Learned estimates of DFT results (not simulated directly).

ML-r2SCAN with HSE06 band edges run on PdSn₃ contact to BeTe (001) (remark: this method failed a lab check) finished: electron barrier height = 1.78 eV
ML-HSE06 hybrid DFT run on Cd2Si2AsP3 (space group C2) finished: high-frequency dielectric constant ε∞ = 9.4
ML-r2SCAN+rVV10 run on Y5GaTe4 (space group I4/m) finished: shear modulus = 37.3 GPa
ML-HSE06 hybrid DFT run on C₁₅H₂₀Mg₂O₂ (space group No. 1) finished: estimated electronic band gap = 4.54 eV
ML-r2SCAN+rVV10 run on Pbam PbZrO3(011) on R-3 CaSnO3(01-12) (remark: this method failed a lab check) finished: work of interfacial separation = 1.52 J/m²
ML-RPBE run on MnNi₅Rh₄ (space group No. 12), (001) facet finished: CO adsorption energy (RPBE) = -1.70 eV
ML-r2SCAN meta-GGA run on a-(Nb₂O₅)₀.₆₈(La₂O₃)₀.₃₂ (remark: a learned potential made the glass) finished: static dielectric constant = 22.7
ML-r2SCAN+rVV10 with HSE06 band edges run on monolayer WSSe (Se side down) on HfTe2 (remark: this method failed a lab check) finished: electron barrier height = 1.53 eV